Surrogate-model predictions

Compound  Functional  Remark  W_sep [J/m^2]
TbAs (100)/Ag2ZnSiS4 (010)  estimated r2SCAN+rVV10  this method failed a lab check: work of separation  0.6
MoB (001)/PdSb2 (100)  estimated r2SCAN+rVV10  -  1.73
Mg(0001) on ZrSiO4(101) (zircon structure)  estimated r2SCAN+rVV10  this method failed a lab check: a work of adhesion's change between two substrates  1.28
CuSe2 (001)/NiSb2 (010)  estimated r2SCAN+rVV10  -  0.95
Pb (110)/trigonal GeO2 (10-10)  estimated r2SCAN+rVV10  this method failed a lab check: work of separation  1.6
TaAs (001)/TiRe (110)  estimated r2SCAN+rVV10  -  5
Pmmn Ag3Sn(100) on Fm-3m Li2Te(111)  estimated r2SCAN+rVV10  this method failed a lab check: work of separation  0.48
PbSe (100)/SnSe (010) (Cmcm)  estimated r2SCAN+rVV10  -  0.48